Neural-network predictions for known or invented materials:

strontium stannate in #62, point defect H$_{\mathrm{i}}$ by ML-r2SCAN with HSE06 band edges (remark: further charges may be stable) => E$_{CBM}$ - E(0/+) 0.00 eV
Na7TaO6 in R3, W on Ta's site by ML-r2SCAN with HSE06 band edges (remark: further charges may be stable) => E$_{CBM}$ - E(0/+) 0.98 eV
boron phosphide in #216, point defect Ge$_{\mathrm{B}}$ by ML-r2SCAN with HSE06 band edges (remark: further charges may be stable) => E$_{CBM}$ - E(0/+) 0.05 eV
potassium hexabromoselenate in #128, point defect H$_{\mathrm{i}}$ by ML-r2SCAN+rVV10 with HSE06 band edges (remark: further charges may be stable) => E$_{CBM}$ - E(0/+) 1.03 eV
Ag$_2$TiTe$_3$ in #12, point defect Ag$_{\mathrm{i}}$ by ML-hybrid DFT (HSE06) (remark: further charges may be stable) => E$_{CBM}$ - E(0/+) 0.13 eV
Ba$_3$Al$_4$O$_9$ in #166, point defect Pd$_{\mathrm{Ba}}$ by ML-hybrid DFT (HSE06) (remark: further charges may be stable) => E$_{CBM}$ - E(0/+) 4.19 eV
ZnIn$_2$GeP$_4$ in #121, point defect V$_{\mathrm{In}}$ by ML-r2SCAN with HSE06 band edges (remark: further charges may be stable) => E$_{CBM}$ - E(0/+) 0.61 eV
ordered Mg$_{0.5}$Zn$_{0.5}$Se in #122, point defect Al$_{\mathrm{Zn}}$ by ML-r2SCAN+rVV10 with HSE06 band edges (remark: further charges may be stable) => E$_{CBM}$ - E(0/+) 0.01 eV